Crystal & Space group & Method & Estimated band gap [eV] \\
\hline
Ti2Ir3Zn & Pmna & ML-r2SCAN & 0.00 \\
rhombohedral Y6PRh & R-3 & ML-r2SCAN & 0.00 \\
hexagonal Cu6Ba2As3 & P-62m & ML-r2SCAN & 0.00 \\
YNiRhN & R-3m & ML-r2SCAN & 0.00 \\
BaSrV20GaGe15 & R3m & ML-r2SCAN & 0.00 \\
tetragonal Al8Ti8Mg8Ge7S & P4/mmm & ML-r2SCAN & 0.00 \\
LiTiSe & R-3m & ML-r²SCAN+D4 & 0.00 \\
rhombohedral Al12InZn6 & R-3m & ML-r2SCAN & 0.00 \\